calcium praseodymium nickel sulfide CaPrNiS3 (space group Cmcm) / ML-HSE06 / optical permittivity ε_opt 6.50